Learned estimates of DFT results for real and hypothetical materials

## PbSnO3/LaAl0.75Y0.25O3 on K0.5Ag0.5NbO3(001)
an ML model of a dielectric-dependent hybrid with spin–orbit coupling results
remark: this method failed a lab check
conduction band lineup (LaAl$_{0.75}$Y$_{0.25}$O$_3$ measured from PbSnO$_3$): 2.59 eV

## PbBrF$_5$ (No. 2)
ML-PBE0 results
static ε$_r$: 12.8

## chromium osmium oxide Cr$_2$OsO$_6$ (No. 136)
ML-r2SCAN+U results
electron effective mass: 1.93 m₀

## beryllium silicide Be$_2$Si (No. 225), native Be interstitial ($\mathrm{Be_{i}}$)
ML-r2SCAN with HSE06 band edges results
remark: further charges may be stable
trap level E$_t$ − E$_v$ (1+/0): 0.50 eV

## AlB2SO2 (C2)
ML-r2SCAN and r2SCAN+rVV10 results
static ε$_r$: 5.69

## intermetallic Nb$_6$RhIr (No. 200), (321) face
ML-DFT-r2SCAN results
work function φ: 3.83 eV

## interface of InGaSb (In content 25%) with HgCdSe (Hg content 43.75%), pseudomorphic on InP(110)
ML-HSE06 with spin–orbit coupling results
remark: this method failed a lab check
conduction band lineup (Hg$_{0.4375}$Cd$_{0.5625}$Se measured from In$_{0.25}$Ga$_{0.75}$Sb): -0.87 eV

## intermetallic Sc$_3$Ir$_2$Sn$_3$ (No. 189)
ML-DFT-r2SCAN results
ω$_p$: 4.14 eV

## AlP/Al0.25Ga0.75As0.4375P0.5625 on GaAs(001)
ML-HSE06 with spin–orbit coupling results
remark: this method failed a lab check
valence band lineup (AlP measured from Al$_{0.25}$Ga$_{0.75}$As$_{0.4375}$P$_{0.5625}$): -0.60 eV

## intermetallic AlFeAg$_2$ (No. 164)
ML-DFT-r2SCAN results
bulk elastic modulus: 108 GPa

## amorphous Ta$_2$O$_5$–Sc$_2$O$_3$–HfO$_2$ (75 mol% Ta$_2$O$_5$, 17.3 mol% Sc$_2$O$_3$, 7.7 mol% HfO$_2$)
ML-r2SCAN+rVV10 results
remark: a learned potential made the glass
density ρ: 7.26 g/cm3

## Fm-3m Cu(110) on Fd-3m Ge(100)
ML-r2SCAN+rVV10 with HSE06 band edges results
remark: this method failed a lab check
n-type SBH: 0.63 eV

## RbLa$_2$AlSeS$_4$ (No. 8)
ML-r2SCAN+rVV10 results
κ$_L$ (avg., isotopically pure, 300 K, r2SCAN-BTE): 1.16 W/(m K)

## Y$_3$Ir on an a-HfSiO$_4$ substrate, with 2 interfacial O atoms per nm²
ML-DFT-r2SCAN results
remark: a learned potential made the glass; this method failed a lab check
Φ$_m$,eff: 3.72 eV

## intermetallic ScVNi$_2$Sn$_2$ (No. 4), (001) face, from the bulk band edges
ML-DFT-r2SCAN results
IP: 4.17 eV

## CrGeNbO6 (P42nm)
ML-DFT-r2SCAN results
orientation-averaged linear expansion coefficient α(300 K): 4.6 ppm/°C